Task: estimate the ML-r2SCAN result for Ba₂AgZn₃Ga₄ (space group P-4m2).
Answer: lowest plasmon 11.2 eV

Task: estimate the ML-r2SCAN result for La3Co2RhIn3 (space group P-62m).
Answer: lowest plasmon 12.4 eV

Task: estimate the ML-r2SCAN result for SrPt₆Si₄ (space group P-3m1).
Answer: lowest plasmon 17.8 eV

Q: What does ML-r2SCAN give for Zr8CuAg3 (space group P4/mmm)?
A: The lowest plasmon is 13.5 eV.